Surrogate-model predictions

Within ML-predicted HSE06 hybrid DFT, S on C's site next to interstitial Be in 4H-SiC (P63mc) is found to have a pairing energy (EF at the CBM, positive means attraction) of 0.77 eV.

Within surrogate HSE06 hybrid DFT, As on O's site next to interstitial K in α-quartz SiO2 (P3221) is found to have a pairing energy (As_O⁰ + K_i⁺¹ ⇌ (As_O-K_i)⁺¹, positive means attraction) of 0.43 eV.

The Fe-Ti pair (Fe_Al–Ti_Al) in corundum (Al2O3) was studied in surrogate HSE06 hybrid DFT (remark: shallow levels aren't counted), where its Ec − ε(-2/-3) equals 0.31 eV.

C on N's site next to interstitial Na in β-Si3N4 (P63/m) was studied in ML-estimated HSE06 hybrid DFT, where its pairing energy (C_N⁺¹ + Na_i⁺¹ ⇌ (C_N-Na_i)⁺², positive means attraction) equals -0.63 eV.